Neural-network predictions (not simulated directly)

[ML-G0W0 with spin-orbit coupling] Sr₃(AsO₄)₂ (R-3m): predicted band gap = 7.22 eV
[ML-r2SCAN with HSE06 band edges] PtZn deposited on GaN(0001) (remark: this method failed a lab check): electron barrier = 1.44 eV
[ML-r2SCAN with HSE06 band edges] Cu₂MgSiSe₂S₂ (Fmm2), Li_Mg, in the growth that favours it most (remark: further charges may be stable): formation energy with Fermi level in mid gap = -0.38 eV
[ML-r2SCAN with HSE06 band edges] H₂O (Fm-3m), vanadium substitutional on H (remark: further charges may be stable): transition level above valence band (0/-1) = 6.24 eV
[ML-DFT-r2SCAN] HfMo2 on ZnO(10-10): interface energy = -1.89 J/m²
[ML-DFT-r2SCAN] Y4SnTeO2 (P2/m): plasma frequency = 2.77 eV
[ML-DFT-r2SCAN] Cr₂Te₄O₁₁ (P2₁): predicted band gap = 2.36 eV
[ML-DD-RSH-CAM] Si8Se3O12 (P213), O vacancy (remark: further charges may be stable): transition level above valence band (0/-1) = 5.40 eV
[ML-DFT-r2SCAN] CoZn₂ (I4₁/amd): predicted band gap = 0.00 eV
[ML-DFT-r2SCAN] La₄In₃Ga₃Ag₂Ir₄ (I4/mmm), (001) slab: adsorption energy of CO by r2SCAN = -1.12 eV
[ML-DFT-r2SCAN] FeB₄ deposited on GaAs(110): interface energy = 1.81 J/m²
[ML-r2SCAN+rVV10] Bi-B-O glass (cation ratio Bi:B = 88:12) (remark: a learned potential made the glass): formation energy = -1.42 eV/atom
[ML-r2SCAN+rVV10] Au₂SbSe₃ (C2/m): predicted band gap = 0.00 eV
[ML-r2SCAN+rVV10] amorphous Ti/La-doped GeO2 (16 cation % Ti and 7 cation % La) (remark: a learned potential made the glass): density = 3.99 g/cm³
[ML-DFT-PBEsol] Zr₈Si₃N₄ (C2/m): bulk modulus = 178 GPa
[ML-DFT-HSE06] Zn₂GdP₃ (P-3m1): energy of formation = -0.63 eV/atom